Predictions of a model fitted to DFT for known or invented materials

KNbO3/AgNbO3 on BiAl0.25Sc0.75O3(001) was studied in an ML model of a dielectric-dependent hybrid + spin-orbit coupling (remark: this method failed a lab check), where its conduction-band offset (AgNbO3 minus KNbO3) equals 0.0 eV. Within ML-r2SCAN+rVV10 with HSE06 band edges, Bi2Se3 monolayer supported on Tl (0001) (remark: this method failed a lab check) is found to have an electron Schottky barrier of -0.9 eV. Within ML-r²SCAN, Na2Mg16ZrAlCuPt [P3] is found to have a B0 of 42 GPa. Within an ML model of a learned potential, (SiO2)0.679(Al2O3)0.258(SrO)0.063 glass is found to have a mass per unit volume of 2.5 g/cc. Within ML-GGA-PBEsol, yttrium rhodium nitride (YRhN) [P-62m] is found to have a B0 of 191 GPa. AsVO5 [P2_12_12_1] was studied in ML-HSE, where its ΔHf equals -1.7 eV/atom. Within ML-r²SCAN, La2CuGaSe5 [Cmc21] is found to have a B0 of 61 GPa. La3Tm5Sb4As2 [R-3m] was studied in ML-r2SCAN+rVV10, where its ΔHf equals -1.4 eV/atom. Cu2TeAs2 [Cmc2_1] was studied in ML-HSE, where its estimated energy band gap equals 0.0 eV. Within ML-r²SCAN, SrIrP [P213] is found to have an intrinsic resistivity at 300 K of 43 μΩ·cm. Within ML-r²SCAN, Co13Ni6OsPt2 intermetallic [Immm] is found to have an intrinsic resistivity at 300 K of 10 μΩ·cm. La3AlO4F4 [Pnma] was studied in ML-r²SCAN, where its effective mass of electrons equals 7 m_0.